Estimates for ideal, clean interfaces

α-Al(111) grown on ferroelectric orthorhombic ZrO2(210) was studied in ML-estimated r2SCAN+rVV10 (remark: this method failed a lab check: work of separation), where its work of separation (WoS) equals 1.29 J/m2.